Rough figures, taken from calculations and perturbed at random.

Using approximate r2SCAN, we find that the (0/1−) level relative to the valence band maximum for F on O's site next to a vacancy of O in monoclinic ZrO2 (P21/c) is 4.50 eV.
Q: What is the approximate r2SCAN (2+/1+) level relative to the valence band maximum for the F-Al pair (F$_{\mathrm{O}}$–Al$_{\mathrm{Hf}}$) in ferroelectric orthorhombic HfO$_2$ (remark: the host may rearrange around Al_Hf–F_O(+2))? A: about 0.4 eV.
Entry for F substituting for O (F$_{\mathrm{O}}$) in cubic O$_3$Sc$_2$: approximate PBE0 (1+/0) level relative to the valence band maximum = about 6.02 eV.
[approximate r2SCAN] The (2+/0) level relative to the valence band maximum for a Si self-interstitial (Si$_{\mathrm{i}}$) in c-Si is about 0.5 eV.
System: the vacancy-Zn pair (Vac$_{\mathrm{O}}$–Zn$_{\mathrm{Al}}$) in alpha-Al$_2$O$_3$; functional: approximate PBE0; (1+/0) level relative to the valence band maximum: about 4.08 eV.
The (3+/2+) level relative to the valence band maximum for the C-B pair (C$_{\mathrm{N}}$–B$_{\mathrm{Al}}$) in wurtzite AlN (P6$_3$mc, No. 186) (remark: B_Al–C_N(+3) has rearranged away from the named sites), according to approximate r2SCAN, is about 0.18 eV.
In the approximate PBE0 description of the Ge-Ca pair (Ge$_{\mathrm{Al}}$–Ca$_{\mathrm{Al}}$) in α-Al$_2$O$_3$ (R-3c, No. 167), the (1+/0) level relative to the valence band maximum is 1.17 eV.
